In₀.₈₁₂₅Al₀.₁₂₅Ga₀.₀₆₂₅As/GaSb on GaSb(001); ML-HSE06 with spin–orbit coupling (remark: this method failed a lab check); hole barrier from the first layer into the second: -0.57 eV
orthorhombic Ni₆WO₁₀ in No. 29; ML-r2SCAN+U; hole mass: 5.3 m_e